Within ML-r2SCAN+rVV10, monolayer BiOI on Y(0001) is found to have an unrelaxed interfacial cleavage energy of 1.3 J m-2. 1L-WSSe (S side down) supported on NiAl(110) was studied in ML-r2SCAN+rVV10, where its unrelaxed interfacial cleavage energy equals 0.7 J m-2. 1L-WSi₂N₄ supported on VSe₂ was studied in ML-r2SCAN+rVV10, where its unrelaxed interfacial cleavage energy equals 0.3 J m-2. 1L-MoTe₂ supported on HfN(100) was studied in ML-r2SCAN+rVV10, where its unrelaxed interfacial cleavage energy equals 1.4 J m-2. Within ML-r2SCAN+rVV10, 1L-InSe supported on PdBi₂ is found to have an unrelaxed interfacial cleavage energy of 0.3 J m-2. 1L-PtSe₂ supported on Sc(101̄0) was studied in ML-r2SCAN+rVV10, where its unrelaxed interfacial cleavage energy equals 5.3 J m-2. Within ML-r2SCAN+rVV10, 1L-α-In₂Se₃ (tetrahedral In down) supported on MoSi₂(110) is found to have an unrelaxed interfacial cleavage energy of 1.4 J m-2. monolayer MoTe2 on Ga(010) was studied in ML-r2SCAN+rVV10, where its unrelaxed interfacial cleavage energy equals 0.6 J m-2. Within ML-r2SCAN+rVV10, monolayer SnSe on Re(10-10) is found to have an unrelaxed interfacial cleavage energy of 3.3 J m-2. 1L-MoSSe (Se side down) supported on Pb(111) was studied in ML-r2SCAN+rVV10, where its unrelaxed interfacial cleavage energy equals 0.4 J m-2. 1L-HfSe₂ supported on VTe₂ was studied in ML-r2SCAN+rVV10, where its unrelaxed interfacial cleavage energy equals 0.3 J m-2. 1L-WSSe (S side down) supported on Nb₂CS₂ was studied in ML-r2SCAN+rVV10, where its unrelaxed interfacial cleavage energy equals 0.3 J m-2. 1L-PdS₂ supported on NbSe₂ was studied in ML-r2SCAN+rVV10, where its unrelaxed interfacial cleavage energy equals 0.3 J m-2. monolayer BiOI on CoSi2(110) was studied in ML-r2SCAN+rVV10, where its unrelaxed interfacial cleavage energy equals 0.3 J m-2. monolayer PdSe2 on Cr(110) was studied in ML-r2SCAN+rVV10, where its unrelaxed interfacial cleavage energy equals 4.9 J m-2. Within ML-r2SCAN+rVV10, monolayer TiS3 on In(001) is found to have an unrelaxed interfacial cleavage energy of 0.5 J m-2.